These calculated values have been blurred a little, so none is exact

When migration of interstitial Ru in ZnS (space group F-43m) (zinc-blende, charge 0, unpaired electrons: 2) is calculated with approximate HSE06, the migration barrier (in all three dimensions) is 0.54 eV.
When migration of interstitial lanthanum in Al2O3 (space group R-3c) (corundum, charge +3) is calculated with approximate r2SCAN (remark: r2SCAN's barrier changed by -0.49 eV from the smaller supercell to the larger, so it may not be converged in the cell's size; In r2SCAN a form with the displaced host atom further from the guest, or the host further rearranged, lies up to 0.6 eV below the lowest compact form), the migration enthalpy (in all three dimensions) is 3.47 eV.
We ran approximate HSE06 on diffusing In interstitials carrying total charge +3 in LiTaO3 (space group R3c) (rhombohedral) and found that its hopping barrier for long-range diffusion (within the (0 0 1) plane) is 3.77 eV.
We ran approximate r2SCAN on mobile interstitial Au, q = +1 in AlN (wurtzite) and found that its migration barrier (within the (0 0 1) plane) is 1.13 eV.
When mobile interstitial N carrying total charge -3 in HfZrO4 (space group Pc) (ordered ferroelectric) is calculated with approximate r2SCAN, the activation energy for migration (along [1 0 0]) is 1.34 eV.
We ran approximate HSE06 on the +1 state of Fe interstitial in Sc2O3 (space group Ia-3) (bixbyite, unpaired electrons: 3) and found that its migration barrier (in all three dimensions) is 1.62 eV.
We ran approximate r2SCAN on Cu interstitial with charge 0 in bulk hexagonal BN (unpaired electrons: 1) and found that its activation energy for migration (within the (0 0 1) plane) is 0.37 eV.
When vacancy-mediated nitrogen diffusion in SnO (space group P4/nmm) (tetragonal, on O's site, paired with a vacancy of O, charge -1) is calculated with approximate HSE06 (remark: In r2SCAN, at the highest saddle, a mostly filled level lies 0.15 eV above the host's conduction edge, so with that method's gap the defect may not hold this charge there), the diffusion barrier (within the (0 0 1) plane) is 1.57 eV.